Fe(NO3)2 (C2/c)
functional: ML-r2SCAN+U
mean electron mass: 8 electron masses

C14H18O7 (P21)
functional: ML-r2SCAN+rVV10
mean electron mass: 10 electron masses

Gd2Si2O7 (Fd-3m)
functional: ML-r2SCAN
mean electron mass: 4 electron masses

N3SO2F (Cc)
functional: ML-r2SCAN+rVV10
mean electron mass: 6 electron masses

Sr2Se2N8 (P-1)
functional: ML-r2SCAN
mean electron mass: 1.1 electron masses

Mo3TeS5 (Cmc21)
functional: ML-r2SCAN+rVV10
mean electron mass: 0.9 electron masses

Sc2InSe4 (C2/m)
functional: ML-r2SCAN+rVV10
mean electron mass: 0.8 electron masses

C15H12BrN3O (P-1)
functional: ML-r2SCAN+rVV10
mean electron mass: 7 electron masses